Estimates, from a fitted model

# ML-estimated formation enthalpy [eV atom⁻¹]; ML-estimated thermal conductivity κ [W/(m K)]; ML-estimated volume per atom [Å³ per atom]; ML-estimated modulus of rigidity [gigapascals]; ML-estimated bulk modulus K [GPa]
Ru3OsS8, -0.66, 15, 14.7, 129, 198
Ti5Mo24, -0.10, 80, 15.6, 100, 230
AlBi2Cl9, -1.27, 0.50, 29, 7.1, 14.2
HfZrCr2Se10, -0.90, 1.1, 23, 21.1, 39.3
Sn$_{5}$Pt$_{2}$, -0.45, 23, 22, 38.4, 108
Ba$_{6}$Ni$_{3}$Ru$_{7}$O$_{23}$, -1.89, 2.1, 13.8, 39.9, 114
LiSb$_{2}$Cl$_{6}$F$_{5}$, -1.64, 1.1, 22, 7.5, 13.7
CeFe11Hf, -0.09, 11, 13.8, 67, 132
Mg$_{5}$In$_{3}$ (#193), -0.13, 39, 23, 14.5, 41.4
Hf$_{2}$Sn$_{5}$, -0.36, 18, 23, 51, 93
PdB3, -0.08, 36, 9.0, 96, 206
ScTl (#227), -0.43, 22, 23, 23.1, 69
Ba$_{3}$O, -1.36, 3.4, 53, 4.29, 9.8
CrS$_{3}$, -0.63, 5.2, 17.5, 37.3, 48.6
Al$_{3}$Fe$_{5}$O$_{12}$, -2.35, 9, 10.0, 86, 194
KGa(SeO$_{4}$)$_{2}$, -1.31, 2.7, 14.3, 22.1, 31.9